Rough figures, taken from calculations and perturbed at random.

Note that the approximate r²SCAN+rVV10 with HSE06 band edges electron barrier for trigonal La2O3(01-11) covered by Pt(110) (remark: this method failed a lab check: a barrier's change between two metals on one substrate) is 2.46 eV.
Within the approximate r²SCAN+rVV10 with HSE06 band edges approximation, the electron barrier for P63/mmc Co(0001) on F-43m CdS(110) (remark: this method failed a lab check: a barrier's change between two metals on one substrate) takes the value about 0.17 eV.
Property: electron barrier; system: LaN(100) covered by Rh2P(100) (remark: this method failed a lab check: a barrier's change between two metals on one substrate); approximate r²SCAN+rVV10 with HSE06 band edges value: -0.94 eV.
With exchange and correlation described by approximate r²SCAN with HSE06 band edges, the electron barrier for the ZrPd3/Si(001) interface (remark: this method failed its lab check) is 0.48 eV.
The value we adopt for the approximate r²SCAN+rVV10 with HSE06 band edges electron barrier of Li2PdO2(001) covered by W5Si3(110) (remark: this method failed a lab check: a barrier's change between two metals on one substrate) is 1.56 eV.
The approximate r²SCAN with HSE06 band edges result for the electron barrier of Er3Si5 on Si(001), with segregated Au (remark: this method failed its lab check; 4f levels left out) is 0.1 eV.
For CdAs2(100) covered by LuPd(111) (remark: this method failed a lab check: a barrier's change between two metals on one substrate), the electron barrier expected from approximate r²SCAN+rVV10 with HSE06 band edges is -0.01 eV.
